Estimated by a model fitted to DFT

Formula; Method; Remark; Result
MAX-phase Zr2InN(0001)/olivine-type BeAl2O4(100) stack; ML-estimated r2SCAN+rVV10; this method failed a lab check: work of separation; work of separation per unit area 2.24 J m-2
P21/c La2Si2O7(011) on P-4m2 Si3Ge(110) [diamond structure (100)]; ML-estimated r2SCAN+rVV10; -; work of separation per unit area 1.35 J m-2
orthorhombic NbB(010)/cubic Fe(100) stack; ML-estimated r2SCAN+rVV10; -; work of separation per unit area 4.26 J m-2
hexagonal BaAg5(0001)/delafossite PtCoO2(0001) stack; ML-estimated r2SCAN+rVV10; -; work of separation per unit area 3.71 J m-2
sulvanite-type Cu3TaTe4(100)/orthorhombic PbZrO3(001) stack; ML-estimated r2SCAN+rVV10; -; work of separation per unit area 0.83 J m-2
Y(0001) on B-ended Ta2B(001) (CuAl2 structure); ML-estimated r2SCAN+rVV10; this method has passed no lab check, and failed one on pairs that react; interface separation energy 3.49 J m-2
orthorhombic SrSn(010)/chalcopyrite MgGeP2(101) stack; ML-estimated r2SCAN+rVV10; this method failed a lab check: work of separation; work of separation per unit area 1.22 J m-2
orthorhombic Zr2Se(100)/CsCl-type TmTl(110) stack; ML-estimated r2SCAN+rVV10; -; work of separation per unit area 1.8 J m-2
hexagonal LaZn5(10-10)/tetragonal Sr2ZnN2(110) stack; ML-estimated r2SCAN+rVV10; this method failed a lab check: work of separation; work of separation per unit area 1.52 J m-2
cubic ZrOS(110)/orthorhombic Ca2SnO4(010) stack; ML-estimated r2SCAN+rVV10; -; work of separation per unit area 1.95 J m-2
rhombohedral MoB2(10-14)/hexagonal CrSb(10-10) stack; ML-estimated r2SCAN+rVV10; -; work of separation per unit area 1.9 J m-2
pyrochlore Bi2Ir2O7(100)/orthorhombic Gd3NbO7(010) stack; ML-estimated r2SCAN+rVV10; this method failed a lab check: work of separation; work of separation per unit area 1.58 J m-2
R-3c InF3(0001) on R-3c RhF3(0001); ML-estimated r2SCAN+rVV10; -; work of separation per unit area 2.36 J m-2
γ-Bi2MoO6(100)/stannite Ag2ZnSnS4(001) stack; ML-estimated r2SCAN+rVV10; -; work of separation per unit area 0.62 J m-2
cubic K2PtCl6(111)/tetragonal LuPO4(100) stack; ML-estimated r2SCAN+rVV10; -; work of separation per unit area 0.62 J m-2
orthorhombic FeB(210)/tetragonal CuInSe2(110) stack; ML-estimated r2SCAN+rVV10; this method failed a lab check: work of separation; work of separation per unit area 1.16 J m-2